# Surrogate-model predictions for real and hypothetical materials

| crystal | space group | case | functional | remark | result |
|---|---|---|---|---|---|
| Ni3CoH8 | Pm-3m | hydrogen diffusing interstitially, path: the easiest | ML-r2SCAN on a learned potential's paths | - | migration barrier 0.6 eV |
| PtTe–1L ZrSe2 interface | - | - | ML-r2SCAN+rVV10 with HSE06 band edges | this method failed a lab check | Schottky barrier height for electrons 0.2 eV |
| LaTa3O9 | P21/m | at 300 K | ML-DFT (r2SCAN) | - | phonon thermal conductivity of the isotopically pure crystal 3.0 W/m-K |
| amorphous Se oxynitride with 28% N | - | - | ML-DFT (r2SCAN) | a learned potential made the glass | ΔEf -1.1 eV/atom |
| C12H4O2S5 | P-1 | - | ML-DFT (r2SCAN) | - | hole mass 5 m0 |
| interface of β-Al0.75In0.25GaO3 with β-AlGaO3 on a (−201) β-In1.25Ga0.75O3 substrate | - | - | an ML model of a dielectric-dependent hybrid+SOC | this method failed a lab check | ΔEc (β-AlGaO3 relative to β-Al0.75In0.25GaO3) 0.2 eV |
| glassy Ta0.69Mg0.31O2.035 | - | - | ML-r2SCAN+rVV10 | a learned potential made the glass | energy of formation -3.0 eV/atom |
| glassy Pb0.75Ga0.16In0.09O1.125 | - | - | ML-DFT (r2SCAN) | a learned potential made the glass | dielectric constant κ (static) 18 |
| interface of KTa0.5Sb0.5O3 with Ba0.5Pb0.5ZrO3 on a (001) PbSnO3 substrate | - | - | an ML model of a dielectric-dependent hybrid+SOC | this method failed a lab check | ΔEc (Ba0.5Pb0.5ZrO3 relative to KTa0.5Sb0.5O3) 0.5 eV |
| MoFe3 | I41/amd | - | ML-DFT (r2SCAN) | - | intraband plasma frequency 4.1 eV |
| KBH4 | P42/nmc | - | ML-DFT (r2SCAN) | - | static εr 4.9 |
| W2NiGa3 | C2/m | (100) surface | ML-DFT (r2SCAN) | - | surface energy σ 1.5 J m-2 |
| C14H15FS2O | P21 | - | ML-r2SCAN+rVV10 | - | CBM effective mass 6 m0 |
| In7ScN8 | Cm | indium vacancy | ML-r2SCAN with HSE06 band edges | further charges may be stable | (1-/0) thermodynamic transition level above the valence band edge 1.3 eV |
| W3Ga8AlHf6 (110) | P4/mbm | - | an ML model of the study of adsorption in HSE06 (starting from r2SCAN's structures) | - | HSE06-calculated hydrogen adsorption energy ΔE_H -1.1 eV |
| Bi6ZnPbLi2 | R3m | - | ML-r2SCAN+rVV10 | - | compression modulus 34 GPa |